ML estimates for known or invented materials.

Crystal  Symmetry  Functional  Electron effective mass in the ab plane [m_0]
K4TeS  P4/mmm  ML-r2SCAN+rVV10  0.37
BaCaCdTe3  P-3m1  ML-r2SCAN+rVV10  0.34
Fr3Ba2F7  I4/mmm  ML-r²SCAN  0.44
K2BeH5  P4/mmm  ML-r²SCAN  1.46
BaCaBiSbO6  R3  ML-r²SCAN  0.55
MnCo(BO3)2  R-3  ML-r2SCAN+U  4.0
Li6SmAmCr2Ga2O15  I-4m2  ML-r2SCAN+U  12.6
TlBi(SO4)2  I-42d  ML-r²SCAN  1.85
K4Mg3CuO6  I4cm  ML-r²SCAN  19.8
K2Na2Y3ScTe4S4  R-3m  ML-r2SCAN+rVV10  0.57
NaLi3MgH6  R-3m  ML-r²SCAN  0.54
CaSnSO6  P312  ML-r²SCAN  0.52